These calculated values have been blurred a little, so none is exact.

With the approximate r²SCAN+rVV10 functional, the interface separation energy for a film of Ca(111) on W-terminated CuAl2-structured W₂B(001) works out to 2.1 J/m2.
The approximate r²SCAN+rVV10 number for the work of separation per unit area of a FeAl₃Si₂(100) [Pbcn]/ZrO₂(110) [P2₁/c] junction (remark: this method failed a lab check: work of separation) is 1.68 J/m2.
Q: What is the approximate r²SCAN+rVV10 work of separation per unit area for an Ag₂BaGeS₄(001) [I-42m]/NdPdBi(100) [F-43m] junction? A: 1.88 J/m2.
At the approximate r²SCAN+rVV10 level, the interface separation energy for Ag(001) on TiN(110) (rock salt structure) is about 1.77 J/m2.
With approximate r²SCAN+rVV10, the work of separation per unit area for a V₂GaC(0001) [P6₃/mmc]/ZrO₂(001) [P4₂/nmc] junction (remark: this method failed a lab check: work of separation) is about 2.4 J/m2.
Evaluating the work of separation per unit area for P-43m Cu3TaTe4(100) on F-43m AlP(100) with approximate r²SCAN+rVV10 gives 1.0 J/m2.
The table lists the approximate r²SCAN+rVV10 work of separation per unit area for a FeNi(101) [P4/mmm]/Cs₂O(0001) [R-3m] junction (remark: this method failed a lab check: work of separation) as about 1.3 J/m2.
Within approximate r²SCAN+rVV10, the work of separation per unit area for a BaGeO₃(001) [P2₁2₁2₁]/Bi₂O₂Te(112) [I4/mmm] junction comes to about 1.3 J/m2.
